Throughout this document, values are a machine-learned model's estimates of what the named functional would produce, not calculations or measurements. Some random noise has been added.

Density functional theory with ML-estimated r2SCAN puts the relaxed film-substrate work of separation for the Ag(111)/Ti-ended Mn5Si3-type Ti5Si3(10-11) junction incorporating B at a dose of 7.4e14 cm^-2 (remark: not checked against measurements) at about 1.5 J/m2.
Q: What is the ML-estimated HSE06 interstitial detachment energy (cost of moving the added interstitial far from the cluster, all species neutral) for Cl at an interstitial site bound to a vacancy with four Te on neighbouring lattice sites in germanium? A: about 0.6 eV.
The value we adopt for the ML-estimated HSE06 binding energy (neutral pair relative to its separate neutral parts, positive if bound) of Sc2O3 (Ia-3) with an empty Sc lattice site sitting right next to the Zn interstitial is 9.4 eV.
The ML-estimated HSE06 functional places the pair dissociation energy (energy needed to split the neutral pair into isolated neutral defects) for Ba occupying one Si site as a nearest neighbour of the As-on-Si substitution in SiGe, ordered as zinc blende (the real alloy is random) at about 1.38 eV.
The ML-estimated HSE06 binding energy (separated minus paired, all defects neutral) for an extra B atom between lattice sites with a single F atom replacing O as its nearest neighbour in litharge-type SnO is -0.22 eV.
For the nearest-neighbour pair of one Br atom in place of a host O atom and a single O vacancy in bixbyite In2O3, the ML-estimated HSE06 defect-pair binding energy (all species neutral, positive for attraction) is 0.3 eV.
According to ML-estimated r2SCAN, the interfacial segregation energy for one P atom in place of a host Si atom at the interface of Si(111) with an overlayer of Zr (hcp) (remark: an idealized interface) equals -1.5 eV.
For a system consisting of the W_i defect adjacent to one Cl atom in place of a host O atom in bixbyite Y2O3, the ML-estimated HSE06 binding energy (drop in energy from two distant neutral defects to one neutral pair) is about -0.10 eV.
ML-estimated r2SCAN puts the film-substrate work of separation (including relaxation, with the impurity remaining on the surface where it is more stable) for the TiN(001)/PtSi(011) (MnP structure) junction incorporating 4.3e14 O atoms per square centimetre (remark: not checked against measurements) at about 1.4 J/m2.
ML-estimated r2SCAN | an interface holding F at 4.2 atoms per nm² between Au(111) and Pt-ended PtCoO2(0001) (delafossite structure) (remark: not checked against measurements) | interfacial work of separation | 1.5 J/m2
